Estimates for ideal, clean interfaces

Q: What does ML-r²SCAN+rVV10 give for P6_3/mmc Pt2B(0001)/P6_3mc MoN(11-20)?
A: The work of separation is 3.03 J/m².

Task: estimate the ML-r²SCAN+rVV10 result for Pd(111) on NiGe(210) (remark: this method has passed no lab check, and failed one on pairs that react).
Answer: work of separation 3.4 J/m²

Task: estimate the ML-r²SCAN+rVV10 result for Fm-3m Rh(110)/P4/nmm SnO(001) (remark: this method failed a lab check: work of separation).
Answer: work of separation 2.31 J/m²

Q: What does ML-r²SCAN+rVV10 give for Pb(111) on YPO4(100) (remark: this method failed a lab check: a work of adhesion's change between two substrates)?
A: The work of separation is 0.44 J/m².